Surrogate-model predictions

## diamond cubic Si in Fd-3m, interstitial Co next to interstitial Si
ML-DFT-HSE06 results
Eb for Coᵢ⁰ + Siᵢ⁻ → (Coᵢ-Siᵢ)⁻ (positive = bound): 1.71 eV

## ZB GaAs, substitutional Si on the Ga site paired with substitutional Ag on the Ga site
ML-estimated DFT-HSE06 results
Eb for neutral defects (positive = bound): 1.54 eV

## zinc-blende SiGe in F-43m, In on Ge's site next to N on Si's site, an ordered alloy
ML-predicted DFT-HSE06 results
Eb for p-type limit, EF = Ev (positive = bound): 1.26 eV

## C in Fd3̄m, Zn interstitial migration, diamond-cubic, q=+2
ML-DFT-HSE06 results
migration barrier: 1.38 eV

## alpha-Al₂O₃ in R3̄c, Ni interstitial paired with a Na interstitial
surrogate DFT-HSE06 results
Eb for Naᵢ⁺ + Niᵢ⁻ → (Naᵢ-Niᵢ)⁰ (positive = bound): 1.02 eV

## quartz-type GeO₂, substitutional Sc on the Ge site paired with substitutional C on the O site
surrogate DFT-HSE06 results
Eb for C_O⁺ + Sc_Ge⁻ → (C_O-Sc_Ge)⁰ (positive = bound): 1.57 eV

## diamond-cubic Ge in Fd3̄m, substitutional Pt dopant paired with a substitutional Bi dopant
estimated DFT-HSE06 results
Eb for Bi_Ge⁺ + Pt_Ge²⁻ → (Bi_Ge-Pt_Ge)⁻ (positive = bound): 0.74 eV

## zinc-blende CdTe in F4̄3m, N interstitial paired with substitutional Si on the Te site
ML-predicted DFT-HSE06 results
Eb for EF = Ev + Eg/2 (positive = bound): 1.16 eV

## 2H-MoS₂, substitutional Zr on the Mo site paired with substitutional Cl on the S site
ML-predicted DFT-HSE06 results
Eb for p-type limit, EF = Ev (positive = bound): 1.27 eV

## ordered Hf₀.₅Zr₀.₅O₂ in Pc, Co interstitial paired with substitutional La on the Hf site, alloy with ordered site occupancy
ML-DFT-HSE06 results
Eb for La_Hf⁻ + Coᵢ²⁺ → (La_Hf-Coᵢ)⁺ (positive = bound): 0.51 eV

## Y₂O₃ in Ia3̄, Co interstitial migration, bixbyite, q=+2
ML-estimated DFT-r2SCAN results
migration barrier: 1.14 eV

## α-quartz SiO₂ in P3₂21, H interstitial paired with substitutional Cu on the Si site
ML-predicted DFT-HSE06 results
Eb for Cu_Si⁰ + Hᵢ⁺ → (Cu_Si-Hᵢ)⁺ (positive = bound): 1.32 eV

## CuAu-I ordered In₀.₅Ga₀.₅As in P4̄m2, Ga vacancy paired with substitutional Sn on the Ga site, alloy with ordered site occupancy
estimated DFT-HSE06 results
remark: shallow levels aren't counted
trap depth Ec − Et (−/2−): 0.31 eV

## HfO₂ in Pca2₁, Mn interstitial paired with substitutional S on the O site
ML-DFT-HSE06 results
Eb for S_O⁴⁺ + Mnᵢ³⁺ → (S_O-Mnᵢ)⁷⁺ (positive = bound): -1.52 eV

## WSe2 in P63/mmc, Cr migration by the interstitial mechanism, bulk 2H, charge +1
ML-DFT-r2SCAN results
migration barrier: 0.75 eV

## MgO in Fm3̄m, substitutional S on the O site paired with substitutional Ga on the Mg site
estimated DFT-HSE06 results
Eb for neutral defects (positive = bound): 0.62 eV